# Predictions of a model fitted to DFT for known or invented materials (not simulated directly)

ML-r2SCAN+rVV10 run on arsenic-antimony-phosphorus-tellurium glass (10 at.% As, 27 at.% Sb, 12 at.% P and 51 at.% Te) (remark: a learned potential made the glass) finished: formation energy = 0.06 eV/atom
ML-r²SCAN run on SrCd2P2(01-11) surface [P-3m1] finished: ionization energy = 3.95 eV
ML-r2SCAN+rVV10 with HSE06 band edges run on VSe2/ML PdSe2 contact (remark: this method failed a lab check) finished: electron barrier = 1.44 eV
ML-r2SCAN, quasi-harmonic to first order run on In2SbP [I-42d] finished: mean linear thermal expansion at 300 K by r2SCAN = 5.6 10⁻⁶/K
ML-r²SCAN run on niobium-silicon-tellurium-sulfur glass (22 at.% Nb, 12 at.% Si, 28 at.% Te and 38 at.% S) (remark: a learned potential made the glass) finished: static dielectric constant = 14.0
ML-r2SCAN+U+rVV10 run on GaVF3 [Imma] finished: bulk modulus = 45.5 GPa
ML-r²SCAN run on Ni3AuSi6 [R-3m] (remark: without LO-TO splitting) finished: highest zone-center phonon frequency = 422 cm-1
ML-r2SCAN+rVV10 with HSE06 band edges run on antifluorite K2Te(111) grown on tetragonal RbAlF4(001) finished: valence offset (film less substrate) = 5.13 eV
ML-r2SCAN+U run on Li4AlCu3Ag18O36 [P-6m2] finished: shear modulus = 38.8 GPa
ML-HSE06 run on C15H13Br2CrN3 [P-1] finished: predicted band gap = 2.91 eV
ML-r²SCAN run on CsClO3 (caesium chlorate) [R3], (10-11) facet finished: surface energy = 0.14 J/m2
ML-r2SCAN+rVV10 run on C2H6AlCl3Te [Pbcm] finished: hole mass = 2.81 m_e
ML-r2SCAN+rVV10 run on silicon-arsenic-tellurium glass (8 at.% Si, 24 at.% As and 68 at.% Te) (remark: a learned potential made the glass) finished: density = 5.23 g/cm³
ML-r²SCAN run on In on GaAs(001) finished: interface energy = 0.32 J/m²
ML-PBEsol run on Co3IrGa4 [I4/mmm] finished: phonon-limited resistivity at 300 K = 8.0 μΩ cm
ML-r²SCAN run on Mg4IrGa [P3_212] finished: shear modulus = 34.1 GPa